Sr₂LaAsO₆ (space group P2₁/c)
functional: ML-DFT (r2SCAN)
m_e*: 0.81 m0

C5H8O3 (space group C2/c)
functional: ML-DFT (r2SCAN)
m_e*: 3.9 m0

Si3BN5 (space group P-6)
functional: ML-r2SCAN+rVV10, without spin-orbit coupling, over all directions
m_e*: 0.65 m0

Ba₉Ca₃Sc₄Al₄Sb₁₆ (space group R3̄c)
functional: ML-DFT (r2SCAN)
m_e*: 1.18 m0

Na₂MgH₄ (space group I4/mmm)
functional: ML-DFT (r2SCAN)
m_e*: 0.52 m0

Ba₃SnO₅ (space group P4̄3m)
functional: ML-DFT (r2SCAN)
m_e*: 0.42 m0

CaYO₂Cl (space group C2/m)
functional: ML-r2SCAN+rVV10
m_e*: 0.61 m0

Tl3HgBr5 (space group Pnma)
functional: ML-r2SCAN+rVV10
m_e*: 0.85 m0

Ba₈ScPa₄In₃O₂₄ (space group Pbca)
functional: ML-DFT (r2SCAN)
m_e*: 27.5 m0

BaNa₂ThAlF₁₁ (space group I4̄)
functional: ML-DFT (r2SCAN)
m_e*: 12.1 m0

FeGaN₂ (space group I4̄2d)
functional: ML-DFT (r2SCAN)
m_e*: 2.34 m0

Sc₃InSe₆ (space group Pmmn)
functional: ML-r2SCAN+rVV10
m_e*: 0.78 m0

C₁₂H₁₆N₂O (space group P1̄)
functional: ML-r2SCAN+rVV10
m_e*: 5.6 m0

ordered Hg₀.₂₅Mg₀.₇₅S (space group Pnma)
functional: ML-DFT (r2SCAN)
m_e*: 0.31 m0

MgMnGeO₅ (space group P1̄)
functional: ML-r2SCAN+U
m_e*: 2.43 m0